Please note that all values here are machine-learned estimates of the indicated method's results, not actual calculations or measurements. Some random noise has been added.

This section concerns the Sn_Si–Be_Ge pair in zinc-blende GeSi (chemically ordered alloy), whose binding energy of the complex (neutral pair from neutral constituents, > 0 is attractive) in surrogate HSE06 hybrid DFT is 0.3 eV.
Question: For the H–Sc complex (Hᵢ–Sc_Si) in diamond cubic Si (#227), what is the binding energy (neutral defects, energy cost of separating the pair) in surrogate HSE06 hybrid DFT? Answer: about 2.2 eV.
Surrogate r²SCAN+rVV10 puts the work of adhesion (energy per area to part the interface into relaxed surfaces, leaving the impurity where the energy is lower) for Rh(111) on olivine-structured BeAl2O4(100) with chlorine impurities at 8.3e14 cm⁻² between them (remark: this method failed a lab check: a work of adhesion's change between two substrates) at 1.1 J/m^2.
Surrogate HSE06 hybrid DFT puts the complex binding energy for neutral defects (positive if bound) for substitutional Bi adjacent to substitutional Sb in diamond cubic silicon at about 0.0 eV.
Going by surrogate HSE06 hybrid DFT, the Eb (positive = bound) for neutral pair from neutral constituents for the Cl(i)–Si(Ge) center in α-germanium should be about 0.02 eV.
If you need the interstitial-to-cluster binding energy for an interstitial tungsten atom trapped by a vacancy decorated with three Mg on adjacent substitutional sites in diamond-cubic Ge (Fd-3m) (remark: all defects neutral), surrogate HSE06 hybrid DFT gives 2.2 eV.
With the surrogate r2SCAN meta-GGA functional, the segregation energy per atom (most stable interface position minus a position inside the semiconductor) for the Li_i defect placed at the Ru (hcp)-on-Ge(110) interface (remark: an idealized interface) works out to -0.9 eV.
For a vacant site bordered by one P and two In in substitutional positions in diamond-cubic germanium (No. 227) (remark: all defects neutral), the cumulative binding energy expected from surrogate HSE06 hybrid DFT is 3.6 eV.
With the surrogate r2SCAN meta-GGA functional, the bulk-to-interface transfer energy (dopant energy at the best interface site minus that in the semiconductor) for the Re (hcp)/Si(110) interface with sulfur at an interstitial site (remark: an idealized interface) works out to -2.1 eV.
The binding energy (positive if they attract) (between neutral defects) that surrogate HSE06 hybrid DFT assigns to Se on O's site next to W on Sn's site in rutile SnO2 (P42/mnm) is 0.37 eV.
Our surrogate HSE06 hybrid DFT estimate of the binding energy (positive if they attract) (between neutral defects) for sulfur on a lattice site next to bismuth on a lattice site (S_{Si}–Bi_{Si}) in diamond cubic silicon is about 1.13 eV.
The surrogate r2SCAN meta-GGA minimum segregation energy (interface minus semiconductor interior, at the most favourable site) for phosphorus at a site normally held by Ge placed at the In (body-centred tetragonal)-on-Ge(111) interface (remark: an idealized interface) is -0.6 eV.
